Estimates from a network trained on simulations for materials that may not exist (not first-principles results)

ML-r²SCAN+rVV10 with HSE06 band edges run on TiN(001) on YAlO3(001) (orthorhombic perovskite structure) finished: n-SBH = 2.72 eV
ML-DFT-r2SCAN run on monoclinic Ba2ZnSi2O7 (P21/m) finished: static k value = 9.0
ML-DFT-r2SCAN run on rhombohedral YSc2MgPt4 (R-3m) finished: Drude plasma energy ħΩ_p = 5.00 eV
ML-DFT-PBEsol run on monoclinic CaPt3O6 (100) surface (C2/m) finished: VBM depth below vacuum = 3.45 eV
ML-HSE06 + spin-orbit coupling run on Si0.53125Ge0.46875/Si0.75Ge0.25 on Si0.5Ge0.5(001) (remark: this method failed a lab check) finished: VBO (Si0.53125Ge0.46875 relative to Si0.75Ge0.25) = 0.13 eV
ML-DFT-r2SCAN run on triclinic Ag2NbO2(PO4) (P-1), P–Nb antisite pair, charge: 0 finished: E_f (close antisite pair) = 2.08 eV
ML-DFT-HSE06 run on ZnMnTe3O8 (C2) finished: estimated E_gap = 3.78 eV
ML-DFT-r2SCAN run on a-Fe–Co–Ta–B (64 at.% Fe, 16 at.% Co, 4 at.% Ta and 16 at.% B) (remark: a learned potential made the glass; the modulus is about 15% above a fully relaxed glass's) finished: modulus of elasticity = 170 GPa
ML-DFT-r2SCAN run on amorphous alumina–crystalline RuTa interface, with 7 interfacial O atoms per nm² (remark: a learned potential made the glass) finished: unrelaxed work of separation = 2.11 J/m2
ML-r²SCAN+rVV10 with HSE06 band edges run on tetragonal LiHg2GaS4 (I-42m), lithium-on-mercury antisite (Li_Hg), in the growth environment that most promotes this defect (remark: further charges may be stable) finished: formation energy with the Fermi level at midgap = 0.24 eV
ML-r²SCAN+D3 run on non-crystalline As–Se–S (43 at.% As, 20 at.% Se and 37 at.% S) (remark: a learned potential made the glass) finished: ΔE_form = -0.04 eV per atom
ML-DFT-r2SCAN run on monoclinic FeGaO4 (010) surface (P21/c), from the bulk band edges finished: VBM depth below vacuum = 7.35 eV
ML-HSE06 on a learned potential's paths run on Nd5V5S8O12 (P-1), Nd migration by the vacancy mechanism, charge: 3, path: the easiest finished: migration energy = 2.08 eV
ML-DFT-r2SCAN run on amorphous Co60B36W4 (remark: a learned potential made the glass) finished: per-atom formation energy = -0.02 eV per atom
ML-DFT-PBEsol run on trigonal Ge8LuYTi4Te13 (P3m1) finished: G-modulus = 29.1 GPa
ML-r²SCAN with HSE06 band edges run on monoclinic zirconium(IV) fluoride (ZrF4) (P21/c), niobium on the zirconium site (Nb_Zr) (remark: further charges may be stable) finished: E(0/1+) - E_VBM = 5.13 eV
ML-r²SCAN, quasi-harmonic to first order run on La2HgC2 (C2/c) finished: r²SCAN orientation-averaged coefficient of linear thermal expansion at 300 K = 9.7 ×10⁻⁶ K⁻¹
ML-DFT-r2SCAN run on hexagonal Sr3La2Sb3 (P63/mcm) finished: estimated E_gap = 0.00 eV
ML-r²SCAN+rVV10 run on tetragonal copper indium diselenide (103) on orthorhombic phosphorus(010) (remark: this method failed a lab check) finished: W_sep = 0.34 J/m2
ML-DFT-r2SCAN run on rhombohedral In3ClF2 (0001) surface (R3) finished: VBM depth below vacuum = 4.92 eV
ML-DFT-HSE06 run on orthorhombic C3H10Mn2N2Se2 (Cmc21) finished: electronic part of the relative permittivity (εel) = 3.41
ML-r²SCAN+rVV10 run on orthorhombic La3BiS6 (Pnnm) finished: CBM effective mass = 0.73 m₀
ML-DFT-r2SCAN run on non-crystalline Si-Sr-O-N (cation ratio Si:Sr = 51:49, N/(N+O) = 0.25) (remark: a learned potential made the glass) finished: ΔE_form = -2.65 eV per atom
ML-DFT-r2SCAN run on Sc3Si5 on diamond(111) finished: interface energy per unit area = 2.68 J/m2